Q: What does ML-HSE06 + spin-orbit coupling give for the interface of GaSb with MgSe0.8125Te0.1875 (substrate: AlAs0.1875Sb0.8125(110)) (remark: this method failed a lab check)?
A: The hole barrier from the first layer into the second is 2.14 eV.

Q: What does ML-HSE06 + spin-orbit coupling give for the interface of ZnO with In0.375Al0.625N (substrate: Cd0.0625Zn0.9375O(0001)) (remark: this method failed a lab check)?
A: The hole barrier from the first layer into the second is 0.06 eV.

Q: What does ML-HSE06 + spin-orbit coupling give for the interface of InP with In0.6875Ga0.3125As0.4375P0.5625 (substrate: Ga0.375Al0.625As(001)) (remark: this method failed a lab check)?
A: The hole barrier from the first layer into the second is -0.21 eV.

Task: estimate the ML-HSE06 + spin-orbit coupling result for the interface of In0.5Ga0.5As with In0.5Ga0.5As0.125P0.875 (substrate: GaSb(001)) (remark: this method failed a lab check).
Answer: hole barrier from the first layer into the second 0.16 eV

Task: estimate the ML-HSE06 + spin-orbit coupling result for the interface of Al0.5625Ga0.4375Sb with In0.4375Al0.5625As0.5Sb0.5 (substrate: GaSb(110)) (remark: this method failed a lab check).
Answer: hole barrier from the first layer into the second 0.31 eV

Q: What does ML-HSE06 + spin-orbit coupling give for the interface of InP with Hg0.3125Zn0.6875S0.9375Se0.0625 (substrate: In0.25Al0.75Sb(001)) (remark: this method failed a lab check)?
A: The hole barrier from the first layer into the second is 0.23 eV.

Task: estimate the ML-HSE06 + spin-orbit coupling result for the interface of CdS0.25Se0.4375Te0.3125 with In0.4375Ga0.5625As (substrate: GaAs(001)) (remark: this method failed a lab check).
Answer: hole barrier from the first layer into the second -0.31 eV

Q: What does ML-HSE06 + spin-orbit coupling give for In0.125Ga0.875As/GaP on GaAs0.1875P0.8125(001) (remark: this method failed a lab check)?
A: The hole barrier from the first layer into the second is 0.72 eV.

Q: What does ML-HSE06 + spin-orbit coupling give for the interface of In0.1875Ga0.8125As0.3125Sb0.6875 with AlAs0.125Sb0.875 (substrate: InAs(110)) (remark: this method failed a lab check)?
A: The hole barrier from the first layer into the second is 0.38 eV.

Task: estimate the ML-HSE06 + spin-orbit coupling result for the interface of GaAs with GaAs0.1875Sb0.8125 (substrate: InP(001)) (remark: this method failed a lab check).
Answer: hole barrier from the first layer into the second -0.51 eV

Task: estimate the ML-HSE06 + spin-orbit coupling result for In0.125Ga0.875As0.25Sb0.75/Cd0.8125Mg0.1875S on In0.75Al0.25As(001) (remark: this method failed a lab check).
Answer: hole barrier from the first layer into the second 1.99 eV

Task: estimate the ML-HSE06 + spin-orbit coupling result for the interface of In0.9375Ga0.0625As0.875Sb0.125 with Zn0.75Cd0.25Se0.1875Te0.8125 (substrate: In0.1875Al0.8125Sb(001)) (remark: this method failed a lab check).
Answer: hole barrier from the first layer into the second 0.29 eV

Task: estimate the ML-HSE06 + spin-orbit coupling result for the interface of MgSe with In0.0625Al0.8125Ga0.125As0.1875Sb0.8125 (substrate: Al0.1875Ga0.8125Sb(001)) (remark: this method failed a lab check).
Answer: hole barrier from the first layer into the second -2.02 eV

Task: estimate the ML-HSE06 + spin-orbit coupling result for the interface of Al0.9375Ga0.0625P with In0.1875Al0.5Ga0.3125As (substrate: GaAs(001)) (remark: this method failed a lab check).
Answer: hole barrier from the first layer into the second -0.67 eV

Task: estimate the ML-HSE06 + spin-orbit coupling result for the interface of AlAs0.625P0.375 with GaP (substrate: GaAs(001)) (remark: this method failed a lab check).
Answer: hole barrier from the first layer into the second -0.41 eV

Task: estimate the ML-HSE06 + spin-orbit coupling result for In0.6875Ga0.3125As0.5625Sb0.4375/MgSe on GaSb(110) (remark: this method failed a lab check).
Answer: hole barrier from the first layer into the second 2.13 eV